Neural-network predictions for known or invented materials (not simulated directly):

Ca3Al2O6 [R3m] | ML-r²SCAN + spin-orbit coupling | electronic band gap at the r2SCAN+SOC level 3.90 eV
C22H24N4O10 [P-1] | ML-r²SCAN + spin-orbit coupling | electronic band gap at the r2SCAN+SOC level 2.72 eV